Machine-learning estimates, not calculations

m-HfO$_{2}$, La$_{Hf}$-Te$_{O}$ associate; ML-HSE06; E$_{b}$ for La$_{Hf}^{1-}$ + Te$_{O}^{4+}$ → (La$_{Hf}$-Te$_{O}$)$^{3+}$ (> 0 is attractive): 1.62 eV
α-GaN, Mo$_{Ga}$-V$_{Ga}$ associate; estimated HSE06; E$_{b}$ for Fermi energy at the valence band edge (> 0 is attractive): 0.05 eV
2H-WSe$_{2}$, Br$_{Se}$-N$_{i}$ associate; ML-HSE06; E$_{b}$ for Br$_{Se}^{1+}$ + N$_{i}^{1+}$ → (Br$_{Se}$-N$_{i}$)$^{2+}$ (> 0 is attractive): -0.3 eV
zinc-blende SiGe, B$_{Ge}$-N$_{i}$ associate, an ordered alloy; surrogate HSE06; E$_{b}$ for neutral defects (> 0 is attractive): 1.23 eV
rhombohedral LaAlO3 [R-3c], Sr on La's site next to interstitial F; ML-predicted HSE06 (remark: shallow levels aren't counted); trap level E$_{t}$ − E$_{v}$ (1-/0): 0.82 eV
MgO [Fm-3m], La on Mg's site next to interstitial F; ML-HSE06; E$_{b}$ for La$_{Mg}^{1+}$ + F$_{i}^{1-}$ → (La$_{Mg}$-F$_{i}$)$^{0}$ (> 0 is attractive): 0.88 eV
monoclinic HfZrO$_{4}$ [Pc, monoclinic], Re$_{Zr}$-Y$_{Hf}$ associate, an ordered alloy; ML-estimated HSE06; E$_{b}$ for neutral defects (> 0 is attractive): 3.29 eV
beta-Si3N4 [P63/m], Al on Si's site next to Sn on Si's site; ML-predicted HSE06 (remark: shallow levels aren't counted); trap level E$_{t}$ − E$_{v}$ (3-/1-): 4.64 eV
wurtzite ZnO, Cu$_{Zn}$-I$_{O}$ associate; surrogate HSE06 (remark: shallow levels aren't counted); trap depth E$_{c}$ − E$_{t}$ (1+/2+): 2.28 eV
β-Ga$_{2}$O$_{3}$, Hf$_{Ga}$-Na$_{Ga}$ associate; surrogate HSE06 (remark: shallow levels aren't counted); trap level E$_{t}$ − E$_{v}$ (1-/0): 1.01 eV
alpha-BeO, Li$_{Be}$-N$_{i}$ associate; estimated HSE06; E$_{b}$ for Li$_{Be}^{1-}$ + N$_{i}^{1+}$ → (Li$_{Be}$-N$_{i}$)$^{0}$ (> 0 is attractive): 1.38 eV
low quartz (SiO$_{2}$), F$_{O}$-K$_{i}$ associate; ML-HSE06 (remark: shallow levels aren't counted); trap depth E$_{c}$ − E$_{t}$ (0/2+): 3.92 eV
tetragonal ZrO$_{2}$ [P4$_{2}$/nmc, tetragonal], Ag diffusing interstitially, tetragonal, 1+ charge state; ML-HSE06; migration barrier: 1.53 eV
hafnon (HfSiO$_{4}$), C$_{O}$-F$_{O}$ associate; ML-HSE06; E$_{b}$ for C$_{O}^{1-}$ + F$_{O}^{1+}$ → (C$_{O}$-F$_{O}$)$^{0}$ (> 0 is attractive): 0.99 eV
monoclinic InGaZnO$_{4}$ [P2/m, monoclinic], Mg$_{Zn}$-Sr$_{Zn}$ associate, an ordered alloy; ML-HSE06; E$_{b}$ for Mg$_{Zn}^{0}$ + Sr$_{Zn}^{1+}$ → (Mg$_{Zn}$-Sr$_{Zn}$)$^{1+}$ (> 0 is attractive): 0.06 eV
BN [F-43m], Al on B's site next to Ti on B's site; ML-predicted HSE06; E$_{b}$ for Fermi energy at the conduction band edge (> 0 is attractive): 0.36 eV